Surrogate-model predictions

According to surrogate HSE06 hybrid DFT, the V_{Hf}–Al_{Hf} center in baddeleyite-type HfO2 has a pairing energy ((Al_{Hf}–V_{Hf})′′′′′ from Al_{Hf}′ + V_{Hf}′′′′, isolated defects minus complex) of -0.01 eV.
At the surrogate HSE06 hybrid DFT level, the Na_{i}–Si_{Ge} center in diamond-cubic Ge shows a pairing energy (neutral pair from neutral constituents, isolated defects minus complex) of -0.01 eV.